Machine-learning estimates, not calculations

Q: What does ML-HSE06 give for substitutional Y on the Ca site directly beside interstitial H in CaF2 (Fm-3m)?
A: The charge-neutral pair binding energy is 4.22 eV.

Q: What does ML-estimated HSE06 give for a nearest-neighbor pair of titanium in place of one gallium atom and arsenic on the oxygen site in monoclinic Ga2O3?
A: The binding energy for As_O(+1) + Ti_Ga(+1) → As_O–Ti_Ga(+2) is -0.28 eV.